Estimates for ideal, clean interfaces

formula, method, remark, result
orthorhombic Pd₃Te₂(010)/C15 YPt₂(110) interface, estimated r2SCAN+rVV10, -, interface separation energy 2.8 J/m^2
tetragonal Mo₂B(211)/hexagonal Tc(0001) interface, estimated r2SCAN+rVV10, -, interface separation energy 5.3 J/m^2
tetragonal V₅Si₃(101)/hexagonal LaZn₅(11-21) interface, estimated r2SCAN+rVV10, -, interface separation energy 3.5 J/m^2
A15 Cr₃Si(100)/fcc Al(100) interface, estimated r2SCAN+rVV10, -, interface separation energy 3.5 J/m^2
Ir(001) in contact with rock salt-structured HfC(001), estimated r2SCAN+rVV10, "this method has passed no lab check, and failed one on pairs that react", work of interfacial separation per unit area 4.1 J/m^2
hexagonal Ti(10-10)/MAX-phase Ti₂GaN(10-10) interface, estimated r2SCAN+rVV10, -, interface separation energy 3.2 J/m^2
cubic TaIr₃(100)/cubic YIr₂(111) interface, estimated r2SCAN+rVV10, -, interface separation energy 4.4 J/m^2
α-Mg₃Sb₂(0001)/cubic NaF(100) interface, estimated r2SCAN+rVV10, -, interface separation energy 0.6 J/m^2
orthorhombic PdGe(011)/trigonal Ho₂O₂Se(01-11) interface, estimated r2SCAN+rVV10, this method failed a lab check: work of separation, interface separation energy 0.9 J/m^2
β′-NbRu(101)/rhombohedral Ni₃C(10-14) interface, estimated r2SCAN+rVV10, -, interface separation energy 4.4 J/m^2
P-6m2 WN(10-10) on Pm-3m TiRu(100), estimated r2SCAN+rVV10, -, interface separation energy 4.3 J/m^2
C2/m Hf2Te(001) on Im-3m W(110), estimated r2SCAN+rVV10, -, interface separation energy 2.5 J/m^2
WC-type MoP(10-10)/tetragonal CuGaS₂(101) interface, estimated r2SCAN+rVV10, this method failed a lab check: work of separation, interface separation energy 1 J/m^2
fcc Pd(110)/hexagonal NbAu₂(10-11) interface, estimated r2SCAN+rVV10, -, interface separation energy 3.8 J/m^2
orthorhombic PdGe(111)/rhombohedral NiS(02-21) interface, estimated r2SCAN+rVV10, -, interface separation energy 1.7 J/m^2
Td-WTe₂(001)/monoclinic PrCuS₂(001) interface, estimated r2SCAN+rVV10, this method failed a lab check: work of separation, interface separation energy 0.4 J/m^2
cubic RbI(100)/SiO₂(100) (I-42d) interface, estimated r2SCAN+rVV10, -, interface separation energy 0.7 J/m^2
Li(110) in contact with β-NaFeO2-structured LiGaO₂(100), estimated r2SCAN+rVV10, this method failed a lab check: a work of adhesion's change between two substrates, work of interfacial separation per unit area 2.1 J/m^2
anti-ThCr2Si2-type La₂BiO₂(101)/orthorhombic Sr₂SnS₄(100) interface, estimated r2SCAN+rVV10, this method failed a lab check: work of separation, interface separation energy 0.9 J/m^2
Pm-3m TiRe(100) on I-42d CdSnAs2(100), estimated r2SCAN+rVV10, this method failed a lab check: work of separation, interface separation energy 3.1 J/m^2
cubic Laves phase PrPt₂(110)/hexagonal ZrB₂(10-11) interface, estimated r2SCAN+rVV10, -, interface separation energy 3.4 J/m^2
TiSi₂(001) (Cmcm)/hexagonal AuSn(10-10) interface, estimated r2SCAN+rVV10, -, interface separation energy 1.7 J/m^2
hexagonal Cr₂AlC(0001)/rhombohedral Zr₃O(0001) interface, estimated r2SCAN+rVV10, -, interface separation energy 4.8 J/m^2
P63/mmc Ti(0001) on P213 CoSi(100), estimated r2SCAN+rVV10, -, interface separation energy 4.5 J/m^2